Machine-learning estimates, not calculations

ML-predicted r2SCAN predicts that Cr migration by the vacancy mechanism in SiC [P63mc] (4H, on C's site, paired with a vacancy of C, charge +1) has a migration barrier of 5.1 eV.
surrogate HSE06 predicts that a complex of a Cu interstitial defect and a Nb-for-Hf substitution in ferroelectric orthorhombic HfO₂ (remark: shallow levels aren't counted) has a (1+/0) donor level above the valence band of 4.12 eV.